{"formula": "Sn3SiO8", "sg": "R-3m, rhombohedral", "case": "dysprosium substituting for tin", "xc": "ML-r²SCAN with HSE06 band edges", "remark": "further charges may be stable; 4f levels left out", "ε(0/-) − Ev [eV]": 1.1}
{"formula": "GaAl2N3", "sg": "Cc, monoclinic", "case": "magnesium substituting for aluminum", "xc": "ML-r²SCAN with HSE06 band edges", "remark": "further charges may be stable", "ε(0/-) − Ev [eV]": 0.9}
{"formula": "MgZnSn2As2P2", "sg": "C2, monoclinic", "case": "nickel substituting for zinc", "xc": "ML-r²SCAN with HSE06 band edges", "remark": "further charges may be stable", "ε(0/-) − Ev [eV]": 0.9}
{"formula": "rhodium diphosphide", "sg": "P21/c, monoclinic", "case": "manganese substituting for phosphorus", "xc": "ML-DD-RSH-CAM", "remark": "further charges may be stable", "ε(0/-) − Ev [eV]": 0.3}
{"formula": "MgZn2S3", "sg": "Imm2, orthorhombic", "case": "cobalt substituting for zinc", "xc": "ML-r²SCAN with HSE06 band edges", "remark": "further charges may be stable", "ε(0/-) − Ev [eV]": 3.2}
{"formula": "C8H12Cl2O4", "sg": "P21/c, monoclinic", "case": "hydrogen vacancy", "xc": "ML-DD-RSH-CAM", "remark": "further charges may be stable", "ε(0/-) − Ev [eV]": 4.9}
{"formula": "Na3Tm2InSe6", "sg": "C2/m, monoclinic", "case": "iron substituting for indium", "xc": "ML-DFT-HSE06", "remark": "further charges may be stable; 4f levels left out", "ε(0/-) − Ev [eV]": 0.9}
{"formula": "Ba3MgNb2O9", "sg": "P-3m1", "case": "N on O's site", "xc": "ML-r²SCAN with HSE06 band edges", "remark": "further charges may be stable", "ε(0/-) − Ev [eV]": 1.7}
{"formula": "WS2", "sg": "R3m", "case": "Ta on W's site", "xc": "ML-DFT-HSE06", "remark": "further charges may be stable", "ε(0/-) − Ev [eV]": 0.1}
{"formula": "MgZnS2", "sg": "Pmn21, orthorhombic", "case": "scandium substituting for zinc", "xc": "ML-r²SCAN+rVV10 with HSE06 band edges", "remark": "further charges may be stable", "ε(0/-) − Ev [eV]": 3.7}
{"formula": "MgCdSi2As2P2", "sg": "P41212, tetragonal", "case": "phosphorus antisite on the cadmium site", "xc": "ML-r²SCAN with HSE06 band edges", "remark": "further charges may be stable", "ε(0/-) − Ev [eV]": 1.3}
{"formula": "BaSi2O2N2", "sg": "Pbcn, orthorhombic", "case": "potassium substituting for barium", "xc": "ML-r²SCAN with HSE06 band edges", "remark": "further charges may be stable", "ε(0/-) − Ev [eV]": 0.9}
{"formula": "Al2Ge2O7", "sg": "C2/c, monoclinic", "case": "zirconium substituting for aluminum", "xc": "ML-DFT-HSE06", "remark": "further charges may be stable", "ε(0/-) − Ev [eV]": 5.1}
{"formula": "magnesium metagermanate", "sg": "R-3, rhombohedral", "case": "nickel substituting for magnesium", "xc": "ML-DFT-HSE06", "remark": "further charges may be stable", "ε(0/-) − Ev [eV]": 5.5}
{"formula": "y-yttrium disilicate", "case": "zirconium substituting for yttrium", "xc": "ML-DD-RSH-CAM", "remark": "further charges may be stable", "ε(0/-) − Ev [eV]": 8.2}
{"formula": "CuGa3O6", "sg": "Pc, monoclinic", "case": "magnesium substituting for copper", "xc": "ML-r²SCAN with HSE06 band edges", "remark": "further charges may be stable", "ε(0/-) − Ev [eV]": 0.8}